Estimates for ideal, clean interfaces

Calculations on a Na (110) coating on In2O3 (0001) (corundum structure) with ML-estimated r2SCAN+rVV10 (remark: this method failed a lab check: a work of adhesion's change between two substrates) yield a work of separation W_sep of 1.67 J/m².
With ML-estimated r2SCAN+rVV10, we obtain for tetragonal Cu2HgSiTe4 (110) covered by SiC (110) [F-43m] a work of separation W_sep of 1.13 J/m².